Properties predicted by machine learning for known or invented materials.

crystal	space group	case	functional	remark	result
orthorhombic Cd2BaO3	Imm2	-	ML-HSE06	-	predicted E_gap 1.67 eV
amorphous Fe91Zr9	-	-	ML-r²SCAN	a learned potential made the glass	density 7.56 g/cm3
junction between LaScO3 and BiLuO3 grown on Sr0.5Pb0.5SnO3(001)	-	-	an ML model of a dielectric-dependent hybrid with spin–orbit coupling	this method failed a lab check	valence-band offset (LaScO3 minus BiLuO3) -1.04 eV
Sc9MgIn2	P4/mmm	neutral Sc vacancy, Sc-rich	ML-r²SCAN	-	formation energy E_f 1.36 eV